{"formula": "amorphous Al2O3–TiO2–La2O3 (53.3 mol% Al2O3, 33.3 mol% TiO2, 13.3 mol% La2O3)", "xc": "ML-r2SCAN+rVV10", "remark": "a learned potential made the glass", "formation energy per atom [eV atom⁻¹]": -3.36}
{"formula": "orthorhombic LaNi2Ca intermetallic", "sg": "#51", "case": "(Ca_Ni + Ni_Ca) defect complex, charge: 0", "xc": "ML-r2SCAN", "formation energy of a pair of neighbouring anti-site defects [eV]": 2.21}